Estimates, from a fitted model

# ML-estimated work function Φ [eV]; ML-estimated thermal conductivity k [W/(m K)]; ML-estimated volume modulus [GPa]; ML-estimated Debye temperature [K]
ScRe$_2$Ir is 4.1 20 263 300
ZnRu [Pm-3m] is 4.5 48 185 380